Surrogate-model predictions

crystal, functional, remark, result
P63/mmc CuS(0001) on F-43m GaP(110), estimated r2SCAN+rVV10, this method failed a lab check: work of separation, interface separation energy 0.7 J/m²
cubic cobalt disilicide (111)/rhombohedral antimony(0001) junction, estimated r2SCAN+rVV10, -, interface separation energy 0.8 J/m²
hexagonal scandium diboride (112̄0)/rhombohedral LaCuO₃(011̄2) junction, estimated r2SCAN+rVV10, -, interface separation energy 6.5 J/m²
tetragonal yttrium disilicide (001)/cubic Sc₃InN(100) junction, estimated r2SCAN+rVV10, -, interface separation energy 2.5 J/m²
hexagonal Ta₃AlC₂(0001)/orthorhombic Ge₂ON₂(010) junction, estimated r2SCAN+rVV10, this method failed a lab check: work of separation, interface separation energy 4.3 J/m²
hexagonal Ti₂GaC(101̄0)/cubic ScAuSn(110) junction, estimated r2SCAN+rVV10, this method failed a lab check: work of separation, interface separation energy 1.8 J/m²
cubic dititanium carbide (110)/cubic zinc telluride (110) junction, estimated r2SCAN+rVV10, this method failed a lab check: work of separation, interface separation energy 2.7 J/m²
tantalum nitride (101̄0) [P6̄m2]/orthorhombic FeAl₆(001) junction, estimated r2SCAN+rVV10, -, interface separation energy 2.1 J/m²
cubic platinum(111)/monoclinic NdCuS₂(001) junction, estimated r2SCAN+rVV10, this method failed a lab check: work of separation, interface separation energy 1.9 J/m²
Zn(0001) on Ti-ended Ti2SnC(0001) (211 MAX structure), estimated r2SCAN+rVV10, "this method has passed no lab check, and failed one on pairs that react", work of interfacial separation per unit area 3.3 J/m²
monoclinic hafnium triselenide (001)/tetragonal Sr₃Ti₂O₇(001) junction, estimated r2SCAN+rVV10, -, interface separation energy 0.4 J/m²
cubic Nb₃Pt(110)/cubic yttrium oxide (110) junction, estimated r2SCAN+rVV10, this method failed a lab check: work of separation, interface separation energy 2.2 J/m²